Estimated by a model fitted to DFT

SiO2(100) [I-42d]/Bi2MgO6(100) interface | estimated r²SCAN+rVV10 | ideal work of separation (W_sep) 1.73 J m-2
Zn(0001)/ScB2(11-20) interface | estimated r²SCAN+rVV10 | ideal work of separation (W_sep) 2.74 J m-2
Pt(001) in contact with Ni2B(112) (CuAl2 structure) | estimated r²SCAN+rVV10 (remark: this method has passed no lab check, and failed one on pairs that react) | separation work 4.27 J m-2
cubic TaN(100)/Ta(100) interface | estimated r²SCAN+rVV10 | ideal work of separation (W_sep) 2.96 J m-2
ZrPtGe(001)/Cu3Al(001) interface | estimated r²SCAN+rVV10 | ideal work of separation (W_sep) 3.04 J m-2
Ta3AlC2(0001)/4H SiC(0001)A interface | estimated r²SCAN+rVV10 (remark: this method failed a lab check: work of separation) | ideal work of separation (W_sep) 5.38 J m-2
Zn(0001) on HfN(001) (rock salt structure) | estimated r²SCAN+rVV10 (remark: this method has passed no lab check, and failed one on pairs that react) | separation work 1.9 J m-2
NiSi(001)/ZrS2(0001) interface | estimated r²SCAN+rVV10 (remark: this method failed a lab check: work of separation) | ideal work of separation (W_sep) 0.88 J m-2
PtCoO2(0001)/trigonal GeO2(10-10) interface | estimated r²SCAN+rVV10 (remark: this method failed a lab check: work of separation) | ideal work of separation (W_sep) 4.55 J m-2
Hf3Te2(001)/tetragonal ZrO2(001) interface | estimated r²SCAN+rVV10 (remark: this method failed a lab check: work of separation) | ideal work of separation (W_sep) 0.51 J m-2
Cmcm LaRh(010) on Pbca ZnSb(010) | estimated r²SCAN+rVV10 (remark: this method failed a lab check: work of separation) | ideal work of separation (W_sep) 1.54 J m-2
Mo2GaC(0001)/SiS2(100) interface | estimated r²SCAN+rVV10 (remark: this method failed a lab check: work of separation) | ideal work of separation (W_sep) 2.09 J m-2